# Surrogate-model predictions for real and hypothetical materials

According to ML-DFT (r2SCAN), amorphous Ni24W42Ir12P22 (remark: a learned potential made the glass) has an E$_{form}$ of -0.05 eV atom⁻¹.
At the ML-hybrid DFT (HSE06) level, Bi3TaO7 (P21) shows an electronic contribution to the dielectric constant of 5.22.
At the ML-HSE06 on a learned potential's paths level, Pr migration by the vacancy mechanism in PrAs5 (P21/m) (charge: 3, path: the easiest) shows a migration barrier of 1.74 eV.
According to ML-DFT-PBEsol, HfFeB2 (Amm2) has a bulk resistivity at room temperature of 34.6 micro-ohm cm.